monoclinic Tl4TiO4 (P21/c, #14); ML-r2SCAN meta-GGA; G 8.0 GPa
tetragonal Ba2Ge2Bi (P4mm, #99); ML-r2SCAN meta-GGA; G 17.0 GPa
NdPtSb (P63mc); ML-r²SCAN+rVV10; G 40.6 GPa
Ti2InN MAX phase; ML-DFT-LDA; G 102 GPa